compound & symmetry & method & elastic shear modulus [GPa] \\
\hline
Cr₂N & Pmm2, #25 & ML-DFT-r2SCAN & 112 \\
ScHf₃Co₄Sb₄ & P4̄3m, #215 & ML-DFT-r2SCAN & 77 \\
BaCaSn₂Se₂S₂ & I4/mmm, #139 & ML-DFT-r2SCAN & 27.3 \\
CoBi₂ & P31m, #157 & ML-DFT-r2SCAN & 14.7 \\
Si₂S₃ & Pc, #7 & ML-DFT-r2SCAN & 9.1 \\
Ga8C & P21/c & ML-r2SCAN+rVV10 & 33.1 \\
Ca₄NBr₅ & C2/m, #12 & ML-r2SCAN+rVV10 & 17.9 \\
Ti6AsN4 & Pm & ML-DFT-r2SCAN & 125 \\